Neither calculated nor measured, every value below is a machine-learned model's estimate of what the named method would find. Some random noise has been added.

Going by ML-r2SCAN, the solute segregation energy (energy with the dopant at its preferred interface site less that with it in the semiconductor) for an interface between PtGe and Si(111) containing Zn occupying one Si site (remark: an idealized interface) should be -1.4 eV.
The ML-r2SCAN number for the dopant segregation energy of a single H interstitial located at the Si(111)/CrGe (FeSi type) boundary (remark: an idealized interface) is about -2.0 eV.
ML-r2SCAN puts the interface segregation energy for Lu₀.₈Ti₀.₂O₁.₆ on Si(100) with substitutional Bi on the Si site at the interface (remark: an idealized interface; a learned potential made the glass) at -0.07 eV.
For an interstitial vanadium atom at the boundary between SiGe(110) and a film of LaGe (remark: an idealized interface), the ML-r2SCAN best-site segregation energy (interface minus semiconductor interior) is about -1.3 eV.
Property: work of separation; system: Au(111) on SnO₂(110) (rutile structure) with O impurities at 5.8e14 cm⁻² between them (remark: this method failed a lab check: a work of adhesion's change between two substrates); ML-r2SCAN+rVV10 value: 1.6 J/m^2.
We consider a Bi–Bi defect pair (Bi_Ge–Bi_Ge) in diamond-cubic Ge (Fd3̄m), for which the ML-HSE06 Eb for neutral defects (energy released on pairing) is about 0.64 eV.
Entry for the Sn(100)/Ti-terminated Ti₂GaC(0001) (211 MAX structure) junction incorporating a sheet density of 1.0e15 F atoms per cm² (remark: this method has passed no lab check, and failed one on pairs that react): ML-r2SCAN+rVV10 work of separation after relaxation = about 0.30 J/m^2.
The ML-r2SCAN value of the relaxed adhesion energy (work per area to split the interface, minimized over which surface keeps the impurity) for HfO₂(001) (tetragonal zirconia structure) coated with TiAl(101), with C at 0.42 monolayer coverage at the boundary (remark: not checked against measurements) is 1.7 J/m^2.
Result for Se substituting for Si at the interface of NiGa on SiGe(100) (remark: an idealized interface), ML-r2SCAN level, bulk-to-interface segregation energy: -1.7 eV.
ML-HSE06 | Bi on S's site next to Ga on Zn's site in zinc-blende ZnS (F-43m) | complex binding energy (neutral defects, positive if bound) | 3.0 eV
The entry for a monovacancy with one Sn and one In substituted in its first shell in diamond-cubic germanium (#227) records the ML-HSE06 total neutral-cluster binding energy as 1.60 eV.
As for an interface between Nb and Si(100) containing interstitial Nb (remark: an idealized interface), the segregation energy per atom (most stable interface position minus a position inside the semiconductor) with ML-r2SCAN comes out at about -2.40 eV.
Note on interstitial Na at the VSi₂ (CrSi2 type)/Si(110) interface (remark: an idealized interface): dopant segregation energy with ML-r2SCAN is about -2.0 eV.
Applied to the Si(O)–V(Y) center in cubic Y2O3 (Ia-3), ML-HSE06 gives the E_bind (positive means attraction) for neutral defects as 6.8 eV.
In this work, the work of adhesion (energy per area to part the interface into relaxed surfaces, leaving the impurity where the energy is lower) for the Au(001)/Nb₂C(011̄2) (anti-CdI2 structure) stack with 3.5 atoms of B per square nanometre between the layers (remark: not checked against measurements) at the ML-r2SCAN level is about 2.9 J/m^2.
System: the Mo (bcc)/SiGe(100) heterointerface hosting one O atom in an interstitial position (remark: an idealized interface); functional: ML-r2SCAN; minimum segregation energy (interface minus semiconductor interior, at the most favourable site): about -1.9 eV.
Density functional theory with ML-r2SCAN puts the dopant segregation energy for Hf on Si(100) with substitutional In at the interface (remark: an idealized interface) at -1.42 eV.
The ML-r2SCAN+rVV10 number for the relaxed film-substrate work of separation of Al(001) on TiSi₂(001) (C49 structure) with H impurities at 5.3e14 cm⁻² between them (remark: this method has passed no lab check, and failed one on pairs that react) is 1.6 J/m^2.
